Machine-learning estimates, not calculations

strontium molybdate (001) (I4₁/a) on a cadmium cyanamide (011̄2) (R3̄m) substrate | surrogate r2SCAN+rVV10 | work of separation 0.57 J/m²
titanium ditelluride (0001) (P3̄m1) on a PdHg (110) (P4/mmm) substrate | surrogate r2SCAN+rVV10 | work of separation 0.84 J/m²